Learned estimates of DFT results for known or invented materials:

Within ML-r²SCAN+rVV10, amorphous Hf66Ti15Zr14Si5 oxide (remark: a learned potential made the glass) is found to have a formation energy per atom of -3.62 eV per atom.
Within ML-r²SCAN+rVV10, amorphous Ta38Hf21Se41 (remark: a learned potential made the glass) is found to have a formation energy per atom of -0.67 eV per atom.